Crystal, Space group, Case, Theory, Remark, Result
Cu2CdSnO4, Cmcm, -, ML-r2SCAN+rVV10, -, estimated energy band gap 0.05 eV
Ni6ZnAl8, R-3, -, ML-r2SCAN, -, ħω_p 5.10 eV
Bi2MoO5, Pca21, -, ML-r2SCAN+rVV10, -, estimated energy band gap 0.00 eV
Pt, -, isolated Sr impurity, ML-r2SCAN, -, enthalpy of solution from the pure element -0.43 eV
Al3Sc(111) on TiSi(001) (FeB structure), -, -, ML-r2SCAN+rVV10, this method failed a lab check, separation work 2.42 J/m^2
PdIn/Ge(110) stack, -, -, ML-r2SCAN with HSE06 band edges, this method failed a lab check, Schottky barrier height for electrons 0.62 eV
film of PdTe2(0001) [P-3m1] on SrNb4O6(001) [P4/mmm], -, -, ML-r2SCAN+rVV10, this method failed a lab check, ideal work of separation (W_sep) 1.06 J/m^2
Mg3Pt/HfSiO4 interface, -, -, ML-r2SCAN, a learned potential made the glass, unrelaxed interfacial separation energy per unit area 1.47 J/m^2
Ra4SnAs2P2, C2/c, -, ML-r2SCAN+rVV10, -, formation energy per atom -1.04 eV/atom
non-crystalline Si0.51Lu0.39Al0.1O1.755, -, -, ML-r2SCAN with HSE06's shift, a learned potential made the glass; this method failed a lab check, estimated band gap energy by the Tauc method 6.19 eV
Cs3Na3Hf4Tl2O12, Pmc21, -, ML-r2SCAN, -, ε_elec from r2SCAN 3.91
NaCrAs2O7, C2, -, ML-r2SCAN+U, without LO-TO splitting, highest phonon wavenumber at q = 0 (without LO–TO splitting) 950 cm^-1